Estimated by a model fitted to DFT

LaCuO3 (01-12) covered by Mo (111) was studied in ML-r2SCAN+rVV10, where its ideal work of separation (W_sep) equals 5.88 J m⁻².

Sr3P2O8 (01-15) covered by CuAl (11-2) was studied in ML-r2SCAN+rVV10 (remark: this method failed a lab check: work of separation), where its ideal work of separation (W_sep) equals 1.08 J m⁻².

Pt (110) covered by ZrMo2 (111) was studied in ML-r2SCAN+rVV10, where its ideal work of separation (W_sep) equals 5.79 J m⁻².

Within ML-r2SCAN+rVV10, I4/mmm TaNi2(110) on Fm-3m HfC(100) is found to have an ideal work of separation (W_sep) of 3.2 J m⁻².

Pd (001) in contact with Ta-terminated Ta2N (10−11) (ε-Fe2N structure) was studied in ML-r2SCAN+rVV10 (remark: this method has passed no lab check, and failed one on pairs that react), where its separation work equals 5.33 J m⁻².

c-BN (110) covered by MgH2 (100) was studied in ML-r2SCAN+rVV10, where its ideal work of separation (W_sep) equals 1.93 J m⁻².

Within ML-r2SCAN+rVV10, In2Ge2O7 (010) covered by CoSi2 (111) (remark: this method failed a lab check: work of separation) is found to have an ideal work of separation (W_sep) of 1.93 J m⁻².

NaLuS2 (10-14) covered by VB2 (10-11) was studied in ML-r2SCAN+rVV10 (remark: this method failed a lab check: work of separation), where its ideal work of separation (W_sep) equals 0.91 J m⁻².

Within ML-r2SCAN+rVV10, CaCl2 (100) covered by Pd (110) (remark: this method failed a lab check: work of separation) is found to have an ideal work of separation (W_sep) of 0.68 J m⁻².

Within ML-r2SCAN+rVV10, InSe (0001) [P-6m2] covered by ThN (100) (remark: this method failed a lab check: work of separation) is found to have an ideal work of separation (W_sep) of 1.29 J m⁻².

HfH2 (101) covered by Mo2C (101) was studied in ML-r2SCAN+rVV10, where its ideal work of separation (W_sep) equals 3.22 J m⁻².

Within ML-r2SCAN+rVV10, ZrSi2 (021) covered by HoTl (100) is found to have an ideal work of separation (W_sep) of 2.88 J m⁻².

Within ML-r2SCAN+rVV10, rhombohedral BaTiO3 (11-20) covered by Co2MnSi (110) (remark: this method failed a lab check: work of separation) is found to have an ideal work of separation (W_sep) of 1.36 J m⁻².

Within ML-r2SCAN+rVV10, P42/mmc PtS(100) on R-3m Ge4As2Te7(0001) is found to have an ideal work of separation (W_sep) of 1.11 J m⁻².

Sb2Te3 (0001) covered by Ti (0001) was studied in ML-r2SCAN+rVV10 (remark: this method failed a lab check: work of separation), where its ideal work of separation (W_sep) equals 2.21 J m⁻².

Cmcm HfSi2(001) on Fm-3m ErAs(100) was studied in ML-r2SCAN+rVV10, where its ideal work of separation (W_sep) equals 1.4 J m⁻².

Rh2O3 (010) covered by LaGa2 (0001) was studied in ML-r2SCAN+rVV10 (remark: this method failed a lab check: work of separation), where its ideal work of separation (W_sep) equals 4.21 J m⁻².

SmRh (110) covered by VNi3 (112) was studied in ML-r2SCAN+rVV10, where its ideal work of separation (W_sep) equals 3.56 J m⁻².

Within ML-r2SCAN+rVV10, AgAuF4 (100) covered by ZnGa2Se4 (100) is found to have an ideal work of separation (W_sep) of 0.98 J m⁻².

Within ML-r2SCAN+rVV10, CuAu (110) covered by FeNi3 (100) is found to have an ideal work of separation (W_sep) of 3.47 J m⁻².

Within ML-r2SCAN+rVV10, Ca3WO6 (10-1) covered by Zr3Te (110) (remark: this method failed a lab check: work of separation) is found to have an ideal work of separation (W_sep) of 2.53 J m⁻².

Within ML-r2SCAN+rVV10, IrO2 (100) covered by ThGe (100) is found to have an ideal work of separation (W_sep) of 3.59 J m⁻².

Within ML-r2SCAN+rVV10, Na (110) in contact with TiB (101) (FeB structure) (remark: this method has passed no lab check, and failed one on pairs that react) is found to have a separation work of 1.34 J m⁻².

InP (111)A covered by Tc (0001) was studied in ML-r2SCAN+rVV10 (remark: this method failed a lab check: work of separation), where its ideal work of separation (W_sep) equals 3.25 J m⁻².

Within ML-r2SCAN+rVV10, Ti2AlN (0001) covered by Hf5Ge3 (10-10) is found to have an ideal work of separation (W_sep) of 4.37 J m⁻².

Within ML-r2SCAN+rVV10, Zr3GeO8 (001) covered by HfRu (100) (remark: this method failed a lab check: work of separation) is found to have an ideal work of separation (W_sep) of 4.06 J m⁻².

Within ML-r2SCAN+rVV10, Au (111) covered by Nb5Si3 (101) is found to have an ideal work of separation (W_sep) of 3.09 J m⁻².

SnTe (111) covered by Ta (110) was studied in ML-r2SCAN+rVV10 (remark: this method failed a lab check: work of separation), where its ideal work of separation (W_sep) equals 2.61 J m⁻².

Within ML-r2SCAN+rVV10, I4/mmm ZrH2(101) on P21/m TaS3(10-2) is found to have an ideal work of separation (W_sep) of 1.18 J m⁻².

Mn2Au (110) covered by Mo5Si3 (110) was studied in ML-r2SCAN+rVV10, where its ideal work of separation (W_sep) equals 3.27 J m⁻².

LaBr3 (10-10) covered by FeSn (0001) was studied in ML-r2SCAN+rVV10 (remark: this method failed a lab check: work of separation), where its ideal work of separation (W_sep) equals 0.42 J m⁻².

Within ML-r2SCAN+rVV10, P-3m1 Hf2N2S(0001) on Fm-3m Cs2PtCl6(111) is found to have an ideal work of separation (W_sep) of 0.44 J m⁻².